To the reader: each result here is what a machine-learned model estimates the named functional would give, not a calculation or measurement. Some random noise has been added.

With ML-predicted HSE06 hybrid DFT, the binding energy (positive if they attract) (between neutral defects) for H at an interstitial site adjacent to a Se dopant on a F site in calcium fluoride CaF2 (Fm-3m, No. 225) is 5.22 eV.
For a substitutional In atom at the interface between CaGe (CrB type) and Ge (001) (remark: an idealized interface), the ML-predicted r2SCAN meta-GGA minimum segregation energy (interface minus semiconductor interior, at the most favourable site) is -0.5 eV.
The short answer is that the ML-predicted HSE06 hybrid DFT pair binding energy (energy released on pairing) for neutral pair from neutral constituents for the N-F pair (NGe–FGe) in α-Ge is 2.2 eV.
Evaluating the neutral-pair binding energy (positive when the pair is more stable than its separate neutral parts) for Si occupying one Te site directly beside the vanadium adatom in ML MoTe2 with ML-predicted HSE06 hybrid DFT gives 1.6 eV.
The ML-predicted HSE06 hybrid DFT value of the binding energy of the complex (neutral pair from neutral constituents, energy released on pairing) for the molybdenum–selenium complex (Mo_Si–Se_Si) in Si is 1.9 eV.
The work of adhesion (energy per area to part the interface into relaxed surfaces, leaving the impurity where the energy is lower) for NiAl (110)/Li2O (110) with an amount of Cl equivalent to 1/3 ML between film and substrate (remark: this method failed a lab check: a work of adhesion's change between two substrates), according to ML-predicted r2SCAN+rVV10, is about 0.5 J m⁻².
Turning to Sn (100) on polar orthorhombic hafnia-type ZrO2 (110) with 0.92 ML of P trapped beneath the film (remark: not checked against measurements), the ML-predicted r2SCAN meta-GGA work of separation (relaxed separated slabs minus the joined interface, per unit area, with the impurity on its preferred side) amounts to 0.5 J m⁻².
We report the ML-predicted r2SCAN meta-GGA bulk-to-interface segregation energy for one Nb atom in an interstitial position at an interface site in the ScGe/Si (001) stack (remark: an idealized interface) as -2.7 eV.
[ML-predicted r2SCAN+rVV10] The work of separation (relaxed separated slabs minus the joined interface, per unit area, with the impurity on its preferred side) for the Ir (001)/CaF2 (111) junction incorporating B impurities at 7.9e14 cm⁻² (remark: this method failed a lab check: a work of adhesion's change between two substrates) is 0.77 J m⁻².
Method: ML-predicted r2SCAN meta-GGA; property: dopant segregation energy (best interface site relative to the semiconductor interior, negative if the interface is preferred); structure: In on the Ge sublattice in the interfacial region of NiGa/Ge (001) (remark: an idealized interface); value: -0.3 eV.
Q: What is the ML-predicted r2SCAN meta-GGA minimum segregation energy (interface minus semiconductor interior, at the most favourable site) for an extra Ag atom between lattice sites at the Ge (110) face beneath a layer of WSi2 (remark: an idealized interface)? A: -1.9 eV.
For a system consisting of the centre in ML MoSe2 resulting from the capture of a single Hf adatom by the Mo monovacancy (remark: all defects neutral), the ML-predicted HSE06 hybrid DFT defect-defect binding energy is 6.32 eV.
Entry for Cr (110) bonded to LiCl (001) with 7.8 atoms/nm² of Zr in between (remark: not checked against measurements): ML-predicted r2SCAN meta-GGA relaxed separation energy per unit area = 0.5 J m⁻².
